Estimates from a network trained on simulations for real and hypothetical materials (not calculations).

| Formula | Symmetry | Theory | Vibrational free energy (100 K) [meV/atom] |
|---|---|---|---|
| ZrBe$_{4}$Se$_{2}$O$_{8}$ | #2 | ML-DFT (r2SCAN) | 87.7 |